Within ML-DFT (r2SCAN), Sc4Ga2Si3Ni5 [P-3] is found to have an intraband plasma frequency of 2.96 eV.

Within ML-DFT (r2SCAN), Zr3Si2 [P4/mbm] is found to have an intraband plasma frequency of 3.52 eV.

Within ML-DFT (r2SCAN), Cu9Mo2WO9 [C2/m] is found to have an intraband plasma frequency of 1.97 eV.

Ca16TiAg6Pd2Au [Cm] was studied in ML-DFT (r2SCAN), where its intraband plasma frequency equals 1.96 eV.

CsAcYZn2Bi6 [R3] was studied in ML-r²SCAN+rVV10, where its intraband plasma frequency equals 3.11 eV.

Ca2Mg2Bi [C2/m] was studied in ML-DFT (r2SCAN), where its intraband plasma frequency equals 2.50 eV.

Within ML-DFT (r2SCAN), Ti3Fe2Cu [P4/mmm] is found to have an intraband plasma frequency of 4.15 eV.

La6CN2 [C2/m] was studied in ML-r²SCAN+rVV10, where its intraband plasma frequency equals 2.66 eV.

Within ML-DFT (r2SCAN), K2NiZn6 [P321] is found to have an intraband plasma frequency of 3.86 eV.

Within ML-r²SCAN+rVV10, Ac5Sn2OSe [P4/mmm] is found to have an intraband plasma frequency of 2.45 eV.

Pt8Ga2Ge [C2/m] was studied in ML-DFT (r2SCAN), where its intraband plasma frequency equals 3.83 eV.

CaRuIr2Al4 [R-3m] was studied in ML-DFT (r2SCAN), where its intraband plasma frequency equals 3.97 eV.

Mg4InNi11Sb5 [Ama2] was studied in ML-DFT (r2SCAN), where its intraband plasma frequency equals 3.24 eV.

BaAu4Ge12 [Aea2] was studied in ML-r²SCAN+rVV10, where its intraband plasma frequency equals 2.82 eV.

Ag6AuAl [P4/mmm] was studied in ML-DFT (r2SCAN), where its intraband plasma frequency equals 7.53 eV.

Within ML-DFT (r2SCAN), Ba4Re6O19 [I23] is found to have an intraband plasma frequency of 1.32 eV.

Zr3Cu4Zn4 [Immm] was studied in ML-DFT (r2SCAN), where its intraband plasma frequency equals 4.09 eV.

Within ML-DFT (r2SCAN), ErPdAl [Pnnn] is found to have an intraband plasma frequency of 3.56 eV.

Ba5Zn6Ir6Pd3 [C2/m] was studied in ML-DFT (r2SCAN), where its intraband plasma frequency equals 2.10 eV.

Within ML-DFT (r2SCAN), Heusler Rh2MnAl is found to have an intraband plasma frequency of 3.79 eV.

Ca4Zn5Fe3Ni6 [P4/mmm] was studied in ML-DFT (r2SCAN), where its intraband plasma frequency equals 3.04 eV.

HfPtGa5 [P4/mmm] was studied in ML-DFT (r2SCAN), where its ħω_p (r²SCAN) equals 5.71 eV.

Hf3C2O [C2/m] was studied in ML-DFT (r2SCAN), where its ħω_p (r²SCAN) equals 4.75 eV.

Within ML-DFT (r2SCAN), RhCu4Zn5 [P4/mmm] is found to have an intraband plasma frequency of 6.93 eV.